Estimates for ideal, clean interfaces

Task: estimate the ML-predicted r2SCAN+rVV10 result for a P-3m1 BaMg2P2 (0001)/P3_121 BaZnO2 (0001) junction.
Answer: work of separation per unit area 1.17 J/m2

Task: estimate the ML-predicted r2SCAN+rVV10 result for P63/mmc Ru(10-11) on P63mc BeO(0001)A (remark: this method failed a lab check: work of separation).
Answer: work of separation per unit area 2.06 J/m2

Task: estimate the ML-predicted r2SCAN+rVV10 result for a P-6m2 MoP (10-11)/Pnnm CuSe2 (001) junction.
Answer: work of separation per unit area 2.26 J/m2

Task: estimate the ML-predicted r2SCAN+rVV10 result for Cmcm InVO4(011) on Pnnm FeAs2(001).
Answer: work of separation per unit area 1.47 J/m2

Task: estimate the ML-predicted r2SCAN+rVV10 result for an I4/mcm Co2B (110)/Fm-3m Ir (110) junction.
Answer: work of separation per unit area 4.97 J/m2

Task: estimate the ML-predicted r2SCAN+rVV10 result for a P6_222 NbSi2 (0001)/R-3m Bi2Te2Se (0001) junction (remark: this method failed a lab check: work of separation).
Answer: work of separation per unit area 0.9 J/m2

Q: What does ML-predicted r2SCAN+rVV10 give for a F-43m ZnS (110)/Ia-3 Pr2O3 (110) junction?
A: The work of separation per unit area is 1.37 J/m2.

Task: estimate the ML-predicted r2SCAN+rVV10 result for a F-43m SiC (110)/Fd-3m ZnRh2O4 (110) junction.
Answer: work of separation per unit area 3.54 J/m2

Q: What does ML-predicted r2SCAN+rVV10 give for a P6_3/mmc Ti (10-10)/Pm-3m NdHg (110) junction?
A: The work of separation per unit area is 2.83 J/m2.

Task: estimate the ML-predicted r2SCAN+rVV10 result for Pa-3 CuS2(110) on R32 Ni3Se2(01-12).
Answer: work of separation per unit area 1.54 J/m2

Q: What does ML-predicted r2SCAN+rVV10 give for F-43m ZnSe(111)A on R-3m TlBiTe2(0001)?
A: The work of separation per unit area is 0.29 J/m2.

Task: estimate the ML-predicted r2SCAN+rVV10 result for P63/mmc Re(0001) on Cmme Pb2OClF(010) (remark: this method failed a lab check: work of separation).
Answer: work of separation per unit area 0.69 J/m2

Q: What does ML-predicted r2SCAN+rVV10 give for a R3m GeTe (11-20)/I4/mmm Ba2ZrO4 (001) junction?
A: The work of separation per unit area is 0.44 J/m2.

Q: What does ML-predicted r2SCAN+rVV10 give for Fm-3m YSe(100) on I-42d AgGaS2(101) (remark: this method failed a lab check: work of separation)?
A: The work of separation per unit area is 1.41 J/m2.

Q: What does ML-predicted r2SCAN+rVV10 give for Im-3m Ta(110) on Pm-3m BaZrO3(100) (remark: this method failed a lab check: work of separation)?
A: The work of separation per unit area is 1.9 J/m2.

Q: What does ML-predicted r2SCAN+rVV10 give for a Pm-3m ScRh3 (111)/P-3m1 Ta2C (0001) junction?
A: The work of separation per unit area is 5.34 J/m2.